Rough figures, taken from calculations and perturbed at random

crystal & symmetry & case & functional & remark & result \\
\hline
low quartz (silica) & - & C–Al defect pair (C_Si–Al_Si) & approximate HSE06 & - & Eb (Al_Si[0] + C_Si[0] ⇌ (Al_Si–C_Si)[0], isolated defects minus complex) 0.65 eV \\
alpha-alumina & R-3c, rhombohedral & H–N defect pair (H_i–N_O) & approximate HSE06 & - & Eb (N_O[0] + H_i[+] ⇌ (N_O–H_i)[+], isolated defects minus complex) 0.34 eV \\
monoclinic hafnium oxide & - & Sn–S defect pair (Sn_Hf–S_O) & approximate HSE06 & a level of S_O–Sn_Hf may be missing & Eb (neutral defects, isolated defects minus complex) 0.92 eV \\
monoclinic zirconia & - & Nb–Ge defect pair (Nb_Zr–Ge_Zr) & approximate HSE06 & - & Eb (Ge_Zr[0] + Nb_Zr[+] ⇌ (Ge_Zr–Nb_Zr)[+], isolated defects minus complex) 0.03 eV \\
zircon-type hafnium silicate & - & Y–Al defect pair (Y_Hf–Al_Si) & approximate HSE06 & - & Eb (Fermi energy at the conduction band edge, isolated defects minus complex) -0.3 eV \\
w-aluminum nitride & - & Y–Hf defect pair (Y_Al–Hf_Al) & approximate HSE06 & - & Eb (Hf_Al[+] + Y_Al[0] ⇌ (Hf_Al–Y_Al)[+], isolated defects minus complex) 0.46 eV \\
wurtzite GaN & P63mc & interstitial H next to interstitial N & approximate HSE06 & - & Eb (H_i[+] + N_i[+] ⇌ (H_i–N_i)[2+], isolated defects minus complex) -0.15 eV \\
bixbyite In2O3 & Ia-3 & Ga on In's site next to interstitial F & approximate HSE06 & Ga_In–F_i can rearrange into a lower defect; F_i can rearrange into a lower defect & Eb (neutral defects, isolated defects minus complex) 0.39 eV \\